Estimated by a model fitted to DFT

{"formula": "C", "sg": "Fd-3m", "case": "Ni migration by the interstitial mechanism, diamond-cubic, charge +2", "xc": "surrogate DFT-HSE06", "migration barrier [eV]": 1.18}
{"formula": "garnet Y₃Al₅O₁₂", "case": "Coᵢ migration, q = +2", "xc": "ML-DFT-r2SCAN", "migration barrier [eV]": 0.6}
{"formula": "orthorhombic Si₂N₂O", "case": "Ruᵢ migration, q = +1", "xc": "ML-DFT-r2SCAN", "migration barrier [eV]": 0.69}
{"formula": "cuprite Cu₂O", "case": "Pdᵢ migration, q = +2", "xc": "ML-DFT-HSE06", "migration barrier [eV]": 0.86}
{"formula": "orthorhombic YF₃", "case": "Geᵢ migration, q = +4", "xc": "estimated DFT-HSE06", "migration barrier [eV]": 1.94}
{"formula": "zinc-blende BN", "case": "Ptᵢ migration, q = +2", "xc": "surrogate DFT-r2SCAN", "migration barrier [eV]": 2.05}
{"formula": "bulk 2H-WSe₂", "case": "Beᵢ migration, q = +2", "xc": "estimated DFT-HSE06", "migration barrier [eV]": 0.84}
{"formula": "GeO2", "sg": "P3121", "case": "N migration by the interstitial mechanism, α-quartz, charge +1", "xc": "ML-DFT-HSE06", "migration barrier [eV]": 1.81}
{"formula": "Sc2O3", "sg": "Ia-3", "case": "Ge migration by the interstitial mechanism, bixbyite, charge -2", "xc": "ML-predicted DFT-r2SCAN", "migration barrier [eV]": 1.38}
{"formula": "rhombohedral LiTaO₃", "case": "Reᵢ migration, q = +2", "xc": "ML-DFT-r2SCAN", "migration barrier [eV]": 1.97}
{"formula": "wurtzite AlN", "case": "Mnᵢ migration, q = 0", "xc": "surrogate DFT-r2SCAN", "migration barrier [eV]": 1.19}
{"formula": "β-Ga₂O₃", "case": "phosphorus–vacancy pair moving on the oxygen sublattice, q = +1", "xc": "surrogate DFT-HSE06", "migration barrier [eV]": 2.49}
{"formula": "SiC", "sg": "F-43m", "case": "As migration by the vacancy mechanism, 3C, on C's site, paired with a vacancy of C, charge +1", "xc": "estimated DFT-HSE06", "migration barrier [eV]": 5.76}
{"formula": "rock-salt ZrN", "case": "vanadium–vacancy pair moving on the zirconium sublattice", "xc": "estimated DFT-r2SCAN", "migration barrier [eV]": 3.85}
{"formula": "fluorite-type NiSi₂", "case": "carbon–vacancy pair moving on the nickel sublattice", "xc": "ML-predicted DFT-r2SCAN", "migration barrier [eV]": 2.8}
{"formula": "wurtzite ZnO", "case": "Niᵢ migration, q = +1", "xc": "ML-predicted DFT-HSE06", "migration barrier [eV]": 0.43}
{"formula": "ZrO2", "sg": "P21/c", "case": "Pd migration by the interstitial mechanism, monoclinic, charge +3", "xc": "ML-estimated DFT-r2SCAN", "migration barrier [eV]": 3.3}
{"formula": "ordered crystalline InGaZnO₄", "case": "Biᵢ migration, q = +3", "xc": "ML-DFT-r2SCAN", "migration barrier [eV]": 1.44}
{"formula": "wurtzite GaN", "case": "arsenic–vacancy pair moving on the nitrogen sublattice, q = -1", "xc": "ML-predicted DFT-HSE06", "migration barrier [eV]": 4.45}
{"formula": "fcc Pt", "case": "bromine–vacancy pair moving on the platinum sublattice", "xc": "surrogate DFT-r2SCAN", "migration barrier [eV]": 0.89}
{"formula": "zircon-type ZrSiO₄", "case": "Cᵢ migration, q = 0", "xc": "ML-estimated DFT-r2SCAN", "migration barrier [eV]": 1.66}
{"formula": "zinc-blende CdTe", "case": "Snᵢ migration, q = +4", "xc": "ML-predicted DFT-HSE06", "migration barrier [eV]": 1.32}
{"formula": "fluorite-type CoSi₂", "case": "lutetium–vacancy pair moving on the cobalt sublattice", "xc": "ML-DFT-r2SCAN", "migration barrier [eV]": 2.63}
{"formula": "MgO", "sg": "Fm-3m", "case": "La migration by the vacancy mechanism, rock-salt, on Mg's site, paired with a vacancy of Mg, charge -1", "xc": "ML-predicted DFT-HSE06", "migration barrier [eV]": 2.9}